Estimated by a model fitted to DFT

* ZnS, Br atom at an interstitial site in the -1 charge state, zinc-blende: ML-predicted r2SCAN migration barrier 0.65 eV
* SiC in F-43m, Ni migration by the interstitial mechanism, 3C, charge +2: surrogate HSE06 migration enthalpy 2.84 eV
* Sc2O3, Fe_Sc bound to a nearest-neighbour Sc vacancy, q = -3, bixbyite: ML-predicted HSE06 rate-limiting migration barrier 2.28 eV
* TiC in Fm-3m, Li_C + V_C complex, rock-salt: surrogate r2SCAN energy barrier for diffusion (excluding formation) 4.09 eV